Machine-learning estimates, not calculations

Calculations on an As dopant on a N site next to an Al vacancy defect (As_N–Vac_Al) in aluminum nitride (AlN) with ML-hybrid DFT (HSE06) yield an E_bind for (As_N–Vac_Al) (q = +3) from As_N (q = +2) + Vac_Al (q = +1) (positive means attraction) of 6.44 eV. Calculations on a Li dopant on a Hf site next to a S dopant on an O site (Li_Hf–S_O) in m-hafnium oxide with surrogate hybrid DFT (HSE06) yield an E_bind for neutral defects (positive means attraction) of 4.7 eV. Calculations on substitutional Al next to substitutional In (Al_Ge–In_Ge) in germanium (Ge) with ML-hybrid DFT (HSE06) yield an E_bind for (Al_Ge–In_Ge) (q = -1) from Al_Ge (q = -1) + In_Ge (q = -1) + h⁺ (positive means attraction) of -0.27 eV. Calculations on a Cu dopant on a Ga site next to a H interstitial (Cu_Ga–H_i) in monoclinic gallium oxide with estimated hybrid DFT (HSE06) yield an E_bind for (Cu_Ga–H_i) (q = +1) from Cu_Ga (q = 0) + H_i (q = +1) (positive means attraction) of 0.5 eV. Calculations on a Fe dopant on an Al site next to a P dopant on an O site (Fe_Al–P_O) in alpha-alumina (R-3c, #167) with surrogate hybrid DFT (HSE06) yield an E_bind for neutral defects (positive means attraction) of 1.24 eV. Calculations on an Au dopant on a Si site next to an O dopant on a C site (Au_Si–O_C) in 4H-silicon carbide with estimated hybrid DFT (HSE06) yield an E_bind for n-type limit, EF = Ec (positive means attraction) of 2.64 eV. With surrogate hybrid DFT (HSE06), we obtain for B on Sn's site next to Zn on Sn's site in rutile SnO2 (P42/mnm) an E_bind for (B_Sn–Zn_Sn) (q = -1) from B_Sn (q = -1) + Zn_Sn (q = 0) (positive means attraction) of 1.11 eV. With ML-estimated hybrid DFT (HSE06), we obtain for a Cl dopant on an O site next to a Zn dopant on a Si site (Cl_O–Zn_Si) in sinoite (disilicon dinitride oxide) an E_bind for (Cl_O–Zn_Si) (q = +1) from Cl_O (q = +1) + Zn_Si (q = 0) (positive means attraction) of 1.44 eV. With ML-estimated hybrid DFT (HSE06), we obtain for a Be dopant on a Ga site next to a Ga-on-N antisite (Be_Ga–Ga_N) in gallium nitride (GaN) an E_bind for neutral defects (positive means attraction) of 3.07 eV. Calculations on Cl on O's site next to P on O's site in wurtzite ZnO (P63mc) with ML-estimated hybrid DFT (HSE06) yield an E_bind for neutral defects (positive means attraction) of 1.54 eV. Calculations on Be on Si's site next to Sn on Si's site in α-quartz SiO2 (P3221) with ML-predicted hybrid DFT (HSE06) yield an E_bind for EF = Ev + Eg/2 (positive means attraction) of 0.3 eV. Calculations on a La dopant on a Hf site next to a Zr vacancy defect (La_Hf–Vac_Zr) in HZO (HfZrO4) (Pc, #7) (an ordered alloy) with ML-hybrid DFT (HSE06) yield an E_bind for neutral defects (positive means attraction) of 1.34 eV. With ML-estimated hybrid DFT (HSE06), we obtain for Se on As's site next to interstitial Li in zinc-blende GaAs (F-43m) an E_bind for (Se_As–Li_i) (q = +2) from Se_As (q = +1) + Li_i (q = +1) (positive means attraction) of -0.42 eV. With ML-hybrid DFT (HSE06), we obtain for an In dopant on a Si site next to a P dopant on a Si site (In_Si–P_Si) in zinc blende SiGe (an ordered alloy) an E_bind for EF = Ev + Eg/2 (positive means attraction) of 0.33 eV. With ML-estimated hybrid DFT (HSE06), we obtain for N on Si's site next to Pd on Si's site in diamond cubic Si (Fd-3m) an E_bind for neutral defects (positive means attraction) of 1.55 eV. Calculations on a Ta dopant on an In site next to a Zn dopant on an In site (Ta_In–Zn_In) in indium phosphide (InP) with surrogate hybrid DFT (HSE06) yield an E_bind for n-type limit, EF = Ec (positive means attraction) of 0.17 eV.